ML-r2SCAN predicts that a (10-11)-oriented paraelectric hexagonal YGaO3 surface (from the bulk band edges) has an ionisation energy of 5.4 eV.
ML-r2SCAN+rVV10 with HSE06 band edges gives zirconium diselenide monolayer supported on titanium disulfide (remark: this method failed a lab check) an n-SBH of 0.9 eV.
ML-r2SCAN predicts that a (1 0 0)-oriented SrCrSnAs2 surface [#107] has a work function Φ of 3.9 eV.
ML-r2SCAN with HSE06 band edges gives Mg2Y on Si(001), with segregated Ga (remark: this method failed a lab check) an n-SBH of 0.2 eV.
ML-r2SCAN+rVV10 with HSE06 band edges gives a SrCaGe(100)/indium phosphide (110) junction an E_v(SrCaGe) - E_v(InP) of 0.7 eV.
ML-HSE06 on a learned potential's paths predicts that Cu migration by the interstitial mechanism in CuV2O6 [C2/m] (charge: 2, path: the easiest) has a migration energy barrier of 0.5 eV.
ML-HSE06 + SOC predicts that the interface of In0.8125Ga0.1875As0.5P0.5 with In0.625Al0.1875Ga0.1875As, strained to InAs (110) (remark: this method failed a lab check) has an E_v(In0.8125Ga0.1875As0.5P0.5) - E_v(In0.625Al0.1875Ga0.1875As) of -0.1 eV.
ML-r2SCAN+rVV10 predicts that a titanium silicon carbide (0001)/tin selenide (100) [Pnma] junction (remark: this method failed a lab check) has an ideal work of separation (W_sep) of 2.9 J/m2.